Approximate values from a learned model for possibly hypothetical materials (not calculations)

tetragonal Hf5Cr4Pt (P4/mmm) | ML-r2SCAN meta-GGA | ω_p: 3.29 eV